Machine-learned estimates follow: all values approximate what the named method would give, and none is a calculation or measurement. Some random noise has been added.

The relaxed interfacial work of separation that ML-estimated r2SCAN assigns to a film of Cu(111) on rutile-type RuO2(100) with S at 0.20 monolayer coverage at the interface (remark: not checked against measurements) is 0.8 J/m².
Note that the ML-estimated HSE06 neutral complex binding energy for substitutional Zn on the Ge site and Co at a site normally held by Ge in adjacent positions in the germanium lattice is 0.3 eV.
Here the solute segregation energy (energy with the dopant at its preferred interface site less that with it in the semiconductor) for Ga on Si(111) with the Ni interstitial at the interface (remark: an idealized interface) is given by ML-estimated r2SCAN as -1.0 eV.
The predicted binding energy (drop in energy from two distant neutral defects to one neutral pair) for the Cr interstitial and O on the Si sublattice on neighbouring sites in silicon, using ML-estimated HSE06, is 2.1 eV.
Question: For an overlayer of Bi(0001) on Fe2P-type Pd2Si(0001) with a sheet density of 1.4e15 O atoms per cm² at the buried interface (remark: not checked against measurements), what is the work of separation after relaxation in ML-estimated r2SCAN? Answer: 0.7 J/m².
When an extra Ni atom between lattice sites next to S at a site normally held by Ge in Ge (Fd-3m) is treated with ML-estimated HSE06, the binding energy (separated minus paired, all defects neutral) is about 1.2 eV.
With ML-estimated r2SCAN+rVV10, the relaxed separation work (lower of the values for leaving the impurity on the film or on the substrate) for an interface holding an amount of B equivalent to 1/3 ML between Ta(110) and orthorhombic perovskite-type YAlO3(100) (remark: this method failed a lab check: a work of adhesion's change between two substrates) is 1.98 J/m².
Based on ML-estimated r2SCAN+rVV10, the work of separation (relaxed separated slabs minus the joined interface, per unit area, with the impurity on its preferred side) for Zn(0001) bonded to AlF3(11-20) (rhombohedral trifluoride structure) with S at a dose of 1.2e15 cm^-2 in between (remark: this method failed a lab check: a work of adhesion's change between two substrates) is estimated at 0.19 J/m2.
Note that the ML-estimated HSE06 pair binding energy (neutral charge states, negative if unbound) for SiC (P63mc) with a vacancy on the C sublattice sitting right next to Sb occupying one Si site is 2.9 eV.
Modelling the 1NN complex of vanadium substituting for Ge with an interstitial Fe atom in SiGe, ordered as zinc blende (the real alloy is random) with ML-estimated HSE06, one finds that the defect-pair binding energy (all species neutral, positive for attraction) is 1.3 eV.
Checked the ML-estimated r2SCAN work of separation for the V(110)/K-ended KMgF3(001) (cubic perovskite structure) junction incorporating 2.1 atoms of N per square nanometre (remark: not checked against measurements) and got 0.41 J/m2.
The work of adhesion (energy per area to part the interface into relaxed surfaces, leaving the impurity where the energy is lower) for Pt3Sn(111) bonded to V-ended VB2(0001) (aluminium diboride structure) with N impurities at 3.0e14 cm⁻² in between (remark: not checked against measurements), according to ML-estimated r2SCAN, is 2.87 J/m2.
As for the nearest-neighbour pair of one O atom in an interstitial position and the Bi_O substitutional defect in Si2N2O (Cmc21) (remark: all defects neutral), the binding energy with ML-estimated HSE06 comes out at 3.6 eV.
